Surrogate-model predictions for known or invented materials:

Q: What does ML-r²SCAN give for Nb3V on amorphous HfO2 (remark: a learned potential made the glass; this method failed a lab check)?
A: The WF_eff is 3.73 eV.

Q: What does an ML model of the study of adsorption in HSE06+D4 (starting from r2SCAN+rVV10's structures) give for a (001) slab of CoGe (cobalt monogermanide) (Pnma, orthorhombic)?
A: The energy of adsorption of CO from the D4-corrected HSE06 hybrid functional is -2.12 eV.

Q: What does ML-r2SCAN+rVV10 give for the (010) surface of Cs5MgPb3Br13 (P-1)?
A: The ionisation energy is 6.05 eV.

Task: estimate the ML-r2SCAN+rVV10 with HSE06 band edges result for the wurtz-stannite Cu2MgSiSe4(010)/orthorhombic GeS(100) heterointerface.
Answer: ΔE_v (Cu2MgSiSe4 relative to GeS) -0.38 eV

Task: estimate the ML-r²SCAN result for Sc8MnGe12Pd3 (Cm).
Answer: resistivity ρ at 300 K 75 μΩ-cm

Task: estimate the ML-r2SCAN, from the Fermi surface result for Mg3IrZn2 (P2/m).
Answer: mean intraband plasma frequency 5.74 eV

Q: What does ML-r²SCAN give for a (212) slab of Ti5ZnIn4 (P4/mmm, tetragonal)?
A: The WF is 4.13 eV.

Q: What does ML-r²SCAN give for Y9ScSn6Pd10 (Cm)?
A: The modulus of rigidity is 40.2 GPa.

Task: estimate the ML-r²SCAN result for ScHf6Ga8 (Fm-3m, cubic).
Answer: resistivity ρ at 300 K 47 μΩ-cm

Q: What does ML-r2SCAN+rVV10 with HSE06 band edges give for the trigonal MgI2(0001)/tetragonal HgI2(001) heterointerface?
A: The ΔE_v (MgI2 relative to HgI2) is -0.50 eV.

Q: What does ML-r²SCAN give for Ti-K-Ge-C glass (29 at.% K, 18 at.% Ge and 9 at.% C, balance Ti) (remark: a learned potential made the glass)?
A: The mass per unit volume is 3.25 g/cm3.

Q: What does ML-r2SCAN+rVV10 with HSE06 band edges give for the cubic RbCl(110)/tetragonal Bi2O2Se(103) heterointerface?
A: The ΔE_v (RbCl relative to Bi2O2Se) is -2.30 eV.

Task: estimate the ML-r2SCAN+rVV10 with HSE06 band edges result for the Ta2O5(100)–Co(0001) interface.
Answer: Schottky barrier Φ_n 0.98 eV

Q: What does ML-r2SCAN+rVV10 give for the (001) surface of Na2PtH4 (I4/mmm)?
A: The ionisation energy is 4.64 eV.

Task: estimate the ML-r2SCAN+rVV10 result for W8TiN6 (R-3, rhombohedral).
Answer: modulus of rigidity 164 GPa

Q: What does ML-r²SCAN give for amorphous HfLuON (32 at.% Hf, 4.8 at.% Lu, 47.4 at.% O and 15.8 at.% N) (remark: a learned potential made the glass)?
A: The static k value is 21.7.